Predictions of a model fitted to DFT for materials that may not exist (not first-principles results).

ML-r2SCAN+rVV10 run on NdTlSe2 [R-3m, No. 166] (remark: without LO-TO splitting) finished: highest Γ-point phonon frequency = 163 cm^-1
ML-r2SCAN+rVV10 run on HgKSbS3 [C2/c, No. 15] (remark: without LO-TO splitting) finished: highest Γ-point phonon frequency = 355 cm^-1
ML-DFT (r2SCAN) run on PdCaP [P6_3/mmc, No. 194] (remark: without LO-TO splitting) finished: highest Γ-point phonon frequency = 330 cm^-1
ML-DFT (r2SCAN) run on SrBiO5N [Cm, No. 8] (remark: without LO-TO splitting) finished: highest Γ-point phonon frequency = 1456 cm^-1
ML-DFT (r2SCAN) run on BaU4B10Os7Pt4 [P1] (remark: without LO-TO splitting) finished: highest Γ-point phonon frequency = 832 cm^-1
ML-r2SCAN+U run on Pt2Ni3V5Li3O20 [C2/c, No. 15] (remark: without LO-TO splitting) finished: highest Γ-point phonon frequency = 922 cm^-1
ML-hybrid DFT (HSE06) run on Al2ScInO6 [P2_1/m, No. 11] (remark: without LO-TO splitting) finished: highest Γ-point phonon frequency = 782 cm^-1
ML-DFT (r2SCAN) run on AuMo [P2_13, No. 198] (remark: without LO-TO splitting) finished: highest Γ-point phonon frequency = 217 cm^-1
ML-DFT (PBEsol) run on C5H5O3N [P-1] (remark: without LO-TO splitting) finished: highest Γ-point phonon frequency = 3293 cm^-1
ML-DFT (r2SCAN) run on ZrPd2Sb [P6_3/mmc, No. 194] (remark: without LO-TO splitting) finished: highest Γ-point phonon frequency = 192 cm^-1
ML-DFT (r2SCAN) run on Ba3La2Si5O15F2 [C2/m, No. 12] (remark: without LO-TO splitting) finished: highest Γ-point phonon frequency = 1079 cm^-1
ML-DFT (r2SCAN) run on BiAsTe2S [R3m, No. 160] (remark: without LO-TO splitting) finished: highest Γ-point phonon frequency = 238 cm^-1
ML-DFT (r2SCAN) run on RhB4 [Pnnm, No. 58] (remark: without LO-TO splitting) finished: highest Γ-point phonon frequency = 958 cm^-1
ML-DFT (r2SCAN) run on La2Sc3 [I4/mmm, No. 139] (remark: without LO-TO splitting) finished: highest Γ-point phonon frequency = 188 cm^-1
ML-r2SCAN+rVV10 run on PO2Br [P2_12_12_1, No. 19] (remark: without LO-TO splitting) finished: highest Γ-point phonon frequency = 1264 cm^-1
ML-r2SCAN+U run on Cr3As2O8 [P2_1/c, No. 14] (remark: without LO-TO splitting) finished: highest Γ-point phonon frequency = 872 cm^-1
ML-DFT (r2SCAN) run on ZrN2O5 [P2, No. 3] (remark: without LO-TO splitting) finished: highest Γ-point phonon frequency = 1593 cm^-1
ML-r2SCAN+rVV10 run on VTaCs2S6 [Cmc2_1, No. 36] (remark: without LO-TO splitting) finished: highest Γ-point phonon frequency = 499 cm^-1
ML-DFT (r2SCAN) run on CaZnPd2S4 [I-42m, No. 121] (remark: without LO-TO splitting) finished: highest Γ-point phonon frequency = 362 cm^-1
ML-DFT (r2SCAN) run on strontium metaantimonate [Pbam, No. 55] (remark: without LO-TO splitting) finished: highest Γ-point phonon frequency = 767 cm^-1
ML-DFT (r2SCAN) run on PrB3Mo4O16F4 [Cmcm, No. 63] (remark: without LO-TO splitting) finished: highest Γ-point phonon frequency = 1264 cm^-1
ML-DFT (r2SCAN) run on ScPtAsS6 [P4_2nm, No. 102] (remark: without LO-TO splitting) finished: highest Γ-point phonon frequency = 406 cm^-1
ML-DFT (r2SCAN) run on ZnPrPO [R-3m, No. 166] (remark: without LO-TO splitting) finished: highest Γ-point phonon frequency = 442 cm^-1
ML-DFT (r2SCAN) run on Hg2CaO2(SeO4) [P-1] (remark: without LO-TO splitting) finished: highest Γ-point phonon frequency = 874 cm^-1
ML-r2SCAN+U run on NaLaFeWS6 [P21] (remark: without LO-TO splitting) finished: highest Γ-point phonon frequency = 433 cm^-1
ML-hybrid DFT (HSE06) run on Ga3LuO6 [P6_3/mmc, No. 194] (remark: without LO-TO splitting) finished: highest Γ-point phonon frequency = 762 cm^-1
ML-hybrid DFT (HSE06) run on ZrMgTb2O6 [P2_1/c, No. 14] (remark: without LO-TO splitting) finished: highest Γ-point phonon frequency = 687 cm^-1
ML-DFT (r2SCAN) run on epsilon-Al8Fe5 (remark: without LO-TO splitting) finished: highest Γ-point phonon frequency = 428 cm^-1
ML-hybrid DFT (HSE06) run on Ni2BaSiS4 [I-42m, No. 121] (remark: without LO-TO splitting) finished: highest Γ-point phonon frequency = 535 cm^-1
ML-DFT (r2SCAN) run on perovskite lanthanum rhodate (remark: without LO-TO splitting) finished: highest Γ-point phonon frequency = 601 cm^-1
ML-DFT (r2SCAN) run on BeRbB3O6 [Pna2_1, No. 33] (remark: without LO-TO splitting) finished: highest Γ-point phonon frequency = 1545 cm^-1
ML-DFT (r2SCAN) run on LiInSnO4 [Pnma] (remark: without LO-TO splitting) finished: highest Γ-point phonon frequency = 719 cm^-1